PuO(AsO₄) (C2/c) was studied in ML-r²SCAN, where its hole mass equals 6.8 m_e.
Within ML-r2SCAN+rVV10 with HSE06 band edges, R-3c InF3(10-14) on Immm CsS(011) is found to have a valence offset (film less substrate) of -5.62 eV.
Fe₃Ag₂Al₇ (R3̄m) was studied in ML-r²SCAN, where its plasma frequency equals 2.96 eV.
CuAs3N7H4 (P-1) was studied in ML-r2SCAN+rVV10, where its bulk modulus equals 34.2 GPa.
Within ML-r2SCAN+rVV10, Ta (110)/sinoite-type Si₂N₂O (010) (remark: this method failed a lab check) is found to have a work of separation of 3.12 J/m².
Within ML-r²SCAN, Y₅PtSb₂ (P321) is found to have a phonon-limited resistivity at 300 K of 160 μΩ cm.
Within ML-r2SCAN with HSE06's shift, Si₀.₆₉Al₀.₁₉Ta₀.₁₂O₀.₇₃N₀.₈₂₃ glass (remark: a learned potential made the glass; this method failed a lab check) is found to have an estimated Tauc gap of 3.90 eV.
Within ML-GGA-PBEsol, the (103) surface of NdIr2Si2 (I4/mmm) is found to have a work function of 4.18 eV.